{"compound": "Cu2Ge2Sr", "space_group": "#139", "system": "V_Cu^×, Cu-rich conditions", "method": "ML-DFT (r2SCAN)", "formation energy E_f [eV]": 0.8}
{"compound": "Ac5O12V2", "space_group": "#12", "system": "v_O^×, O-rich conditions", "method": "ML-DFT (r2SCAN)", "formation energy E_f [eV]": 4.4}
{"compound": "O12SrTi4Zn3", "space_group": "#204", "system": "V_Zn^×, Zn-rich conditions", "method": "ML-r2SCAN+U", "formation energy E_f [eV]": 5.5}
{"compound": "BiSTc", "space_group": "#198", "system": "V_S^×, S-rich conditions", "method": "ML-DFT (r2SCAN)", "formation energy E_f [eV]": 3.0}
{"compound": "CaNSi3", "space_group": "#107", "system": "V_N^×, N-rich conditions", "method": "ML-DFT (r2SCAN)", "formation energy E_f [eV]": 2.8}
{"compound": "Sr2Bi2Ti2GeF2", "space_group": "I4/mmm", "system": "neutral Sr vacancy, Sr-rich", "method": "ML-DFT (r2SCAN)", "formation energy E_f [eV]": 3.7}
{"compound": "Cu7O24Ta7W", "space_group": "#79", "system": "V_Cu^×, Cu-rich conditions", "method": "ML-DFT (r2SCAN)", "formation energy E_f [eV]": -0.4}
{"compound": "AlIn6S18TlY4", "space_group": "#6", "system": "V_S^×, S-rich conditions", "method": "ML-HSE06+D3", "formation energy E_f [eV]": 0.7}
{"compound": "Hf19In11Os25", "space_group": "#79", "system": "V_In^×, In-rich conditions", "method": "ML-DFT (r2SCAN)", "formation energy E_f [eV]": 2.1}
{"compound": "TiAs2O4", "space_group": "P2/m", "system": "neutral O vacancy, O-rich", "method": "ML-r2SCAN+U", "formation energy E_f [eV]": 3.9}
{"compound": "C10H10N2", "space_group": "P21", "system": "neutral N vacancy, N-rich", "method": "ML-DFT (r2SCAN)", "formation energy E_f [eV]": 2.0}
{"compound": "ZrCoP", "space_group": "Pnma", "system": "neutral Co vacancy, Co-rich", "method": "ML-DFT (r2SCAN)", "formation energy E_f [eV]": 1.0}
{"compound": "NiSi", "space_group": "#198", "system": "V_Ni^×, Ni-rich conditions", "method": "ML-DFT (r2SCAN)", "formation energy E_f [eV]": 0.5}
{"compound": "HfPt3", "space_group": "#221", "system": "V_Pt^×, Pt-rich conditions", "method": "ML-DFT (r2SCAN)", "formation energy E_f [eV]": 2.0}
{"compound": "O4SeZn", "space_group": "#63", "system": "V_Se^×, Se-rich conditions", "method": "ML-DFT (r2SCAN)", "formation energy E_f [eV]": 6.4}
{"compound": "FeNaO4Sn", "space_group": "#62", "system": "V_O^×, O-rich conditions", "method": "ML-r2SCAN+U", "formation energy E_f [eV]": 3.8}